Predictions of a model fitted to DFT (not calculations).

ML-DFT (r2SCAN) run on LiCaSn in P-6m2, #187 finished: G-modulus = 27.3 GPa